Estimates, from a fitted model

For each compound: ML-estimated bandgap [eV]; ML-estimated average atomic volume [Å³ per atom]
Zr0.88Sc0.12O1.9009: 5.28 11.52
Cu1.97Hg0.196Zn0.784Ge0.09Si0.93Se4: 1.74 21.4
Cs2SnS3: 3.03 35.8
Sr9SiGe3O17: 5.06 14.60
CdGa1.88Na0.12S4: 3.37 22.6
Li5IO2: 5.01 14.12
Cd0.05Cu0.95I2O6: 2.49 14.67
LaN5Ge3: 3.14 13.33